compound  symmetry  functional  total (electronic + ionic) dielectric constant
Y₃Bi₅O₁₂  I2₁3, #199  ML-r²SCANh  24.5
Ag₂CdGeSeS₃  P-1, #2  ML-r²SCAN+rVV10  9.9
Y2Cu2O5  Pbam  ML-r²SCAN+U and HSE06  16.2
LiUO₂(SbO₄)  P-1, #2  ML-DFT (r2SCAN)  10.8
orthorhombic perovskite yttrium orthoscandate  -  ML-DFT-PBEsol  27.2
NaGdSi2O6  C2/c  ML-r²SCAN+U and HSE06  8.3
CaV₄O₁₁  Cmcm, #63  ML-PBEsol+U  10.4
CsPbCrF₆  Imma, #74  ML-r²SCAN+U and HSE06  12.7